Crystal, Space group, Theory, Estimated absorption edge offset above E_g [eV]
orthorhombic SnPb2S3, "Immm, orthorhombic", ML-r2SCAN+rVV10 shifted to the HSE06 gap, 0.166